Estimated by a model fitted to DFT

Fe(110) [Im-3m] on a LuTaO4(010) [P2/c] substrate by ML-predicted r2SCAN+rVV10 (remark: this method failed a lab check: work of separation) → ideal work of separation (W_sep) 1.07 J/m2
Cu2CdSnS4(001) [I-42m] on a SrTiO3(100) [Pm-3m] substrate by ML-predicted r2SCAN+rVV10 → ideal work of separation (W_sep) 0.83 J/m2
CoGa(110) [Pm-3m] on a Ni3S2(10-11) [R32] substrate by ML-predicted r2SCAN+rVV10 → ideal work of separation (W_sep) 1.97 J/m2
Ta(110) on top of HfGeO4(001) by ML-predicted r2SCAN+rVV10 (remark: this method failed a lab check: a work of adhesion's change between two substrates) → separation work 3.26 J/m2
F-43m GaAs(100) on F-43m InP(100) by ML-predicted r2SCAN+rVV10 → ideal work of separation (W_sep) 2.37 J/m2
AuSn4(010) [Ccce] on a Zr(0001) [P6_3/mmc] substrate by ML-predicted r2SCAN+rVV10 → ideal work of separation (W_sep) 2.91 J/m2
MnGa(001) [P4/mmm] on a PtSn(10-10) [P6_3/mmc] substrate by ML-predicted r2SCAN+rVV10 → ideal work of separation (W_sep) 2.52 J/m2
TiAl3(001) [I4/mmm] on a Gd2BiO2(101) [I4/mmm] substrate by ML-predicted r2SCAN+rVV10 → ideal work of separation (W_sep) 1.75 J/m2
Li(110) on top of 4H-structured SiC(11−20) by ML-predicted r2SCAN+rVV10 (remark: this method failed its lab check) → separation work 2.43 J/m2
Nb2B3(010) [Cmcm] on a ZnO(10-10) [P6_3mc] substrate by ML-predicted r2SCAN+rVV10 (remark: this method failed a lab check: work of separation) → ideal work of separation (W_sep) 2.36 J/m2
BaSb2O6(10-11) [P-31m] on an InNbO4(110) [P2/c] substrate by ML-predicted r2SCAN+rVV10 → ideal work of separation (W_sep) 1.49 J/m2
SrCaSn(100) [Pnma] on a Li2ZrF6(10-10) [P-31m] substrate by ML-predicted r2SCAN+rVV10 → ideal work of separation (W_sep) 0.52 J/m2
R-3m NaTmS2(0001) on P-31m InSiTe3(0001) by ML-predicted r2SCAN+rVV10 → ideal work of separation (W_sep) 0.28 J/m2
Pbcn W2C(101) on P42/mnm Ti2N(111) by ML-predicted r2SCAN+rVV10 → ideal work of separation (W_sep) 4.37 J/m2
P6/mmm NbAu2(10-10) on P-3m1 ZrS2(0001) by ML-predicted r2SCAN+rVV10 (remark: this method failed a lab check: work of separation) → ideal work of separation (W_sep) 1.96 J/m2
Mo5Si3(100) [I4/mcm] on a Mo3Si(100) [Pm-3n] substrate by ML-predicted r2SCAN+rVV10 → ideal work of separation (W_sep) 4.62 J/m2
Na(110) [Im-3m] on a Gd2BiO2(001) [I4/mmm] substrate by ML-predicted r2SCAN+rVV10 → ideal work of separation (W_sep) 1.42 J/m2
SrS2(001) [I4/mcm] on an AuBr(001) [P4_2/ncm] substrate by ML-predicted r2SCAN+rVV10 → ideal work of separation (W_sep) 0.26 J/m2
P4/mmm TiAl(001) on Pm-3n Nb3Ge(100) by ML-predicted r2SCAN+rVV10 → ideal work of separation (W_sep) 4.05 J/m2
TiIr3(110) [Pm-3m] on a La2Zr2O7(110) [Fd-3m] substrate by ML-predicted r2SCAN+rVV10 (remark: this method failed a lab check: work of separation) → ideal work of separation (W_sep) 1.51 J/m2
V(110) [Im-3m] on a Fe3Al2Si4(010) [Cmcm] substrate by ML-predicted r2SCAN+rVV10 → ideal work of separation (W_sep) 3.82 J/m2
ZrPtGe(101) [Pnma] on a HfW2(110) [Fd-3m] substrate by ML-predicted r2SCAN+rVV10 → ideal work of separation (W_sep) 4.27 J/m2
TiAl(110) [P4/mmm] on a ZnSe(110) [F-43m] substrate by ML-predicted r2SCAN+rVV10 (remark: this method failed a lab check: work of separation) → ideal work of separation (W_sep) 1.34 J/m2
Th2N2Te(101) [I4/mmm] on a Na2PtO2(011) [Immm] substrate by ML-predicted r2SCAN+rVV10 → ideal work of separation (W_sep) 0.98 J/m2
NbGe2(10-10) [P6_222] on a NiSi(011) [Pnma] substrate by ML-predicted r2SCAN+rVV10 → ideal work of separation (W_sep) 3.27 J/m2
Na(110) on top of TaC(110) by ML-predicted r2SCAN+rVV10 (remark: this method has passed no lab check, and failed one on pairs that react) → separation work 1.83 J/m2
Mo(110) on top of MgB-terminated MgB2(10−14) by ML-predicted r2SCAN+rVV10 (remark: this method has passed no lab check, and failed one on pairs that react) → separation work 3.29 J/m2
Bi2TeO6(010) [Cmce] on a Cu3VS4(100) [P-43m] substrate by ML-predicted r2SCAN+rVV10 → ideal work of separation (W_sep) 0.79 J/m2
NbTe4(110) [P4/mcc] on a NbAu2(10-10) [P6/mmm] substrate by ML-predicted r2SCAN+rVV10 → ideal work of separation (W_sep) 2.41 J/m2
ThSe2(101) [Pnma] on a RbLuSe2(10-14) [R-3m] substrate by ML-predicted r2SCAN+rVV10 → ideal work of separation (W_sep) 0.45 J/m2
Ti5Si4(100) [P4_12_12] on a PtSn(10-11) [P6_3/mmc] substrate by ML-predicted r2SCAN+rVV10 → ideal work of separation (W_sep) 3.3 J/m2
Tc(0001) [P6_3/mmc] on a NaCl(100) [Fm-3m] substrate by ML-predicted r2SCAN+rVV10 (remark: this method failed a lab check: work of separation) → ideal work of separation (W_sep) 0.48 J/m2